Output of a DFT surrogate for possibly hypothetical materials

- Rb2NiSe3 (C2/m): ML-r²SCAN shear modulus μ 8.0 GPa